Compound & Symmetry & Functional & ρ × λ (worst axis) [×10⁻¹⁶ Ω m²] \\
\hline
Na2Y3Zn7 & P21/c, #14 & ML-r2SCAN meta-GGA & 44.7 \\
ScTa2S6 & C2/m, #12 & ML-r2SCAN meta-GGA & 182 \\
Ca3NiPd8 & R-3m & ML-r2SCAN meta-GGA & 28.0 \\
BaYRh2In4 & Amm2 & ML-r2SCAN meta-GGA & 23.7 \\
Nb2SPt6 & C2/m, #12 & ML-r2SCAN meta-GGA & 30.4 \\
ScZnGa4 & Immm & ML-r2SCAN meta-GGA & 14.9 \\
Ca3Mg2Zr3Al6 & P-3m1 & ML-r2SCAN meta-GGA & 52 \\
Fe4AuRh & P-1, #2 & ML-r2SCAN meta-GGA & 13.8 \\
Sc2AlB2 & Cmmm, #65 & ML-r2SCAN meta-GGA & 25.9 \\
Cr2Rh5P & Pbam, #55 & ML-r2SCAN meta-GGA & 19.7 \\
Y6Th6ZrMnGa4 & R-3m, #166 & ML-r2SCAN meta-GGA & 33.4 \\
Y3NiAl5 & P-62m, #189 & ML-r2SCAN meta-GGA & 30.5 \\
CdGa5 & P4/mmm, #123 & ML-r2SCAN meta-GGA & 7.8 \\
CrGa3Ni4Ge2O2 & C2 & ML-r2SCAN meta-GGA & 59 \\
BaCaZnGa4SnAu2 & Imm2, #44 & ML-r2SCAN meta-GGA & 29.1 \\
Al12Hf35N25 & C2/m & ML-r2SCAN meta-GGA & 62 \\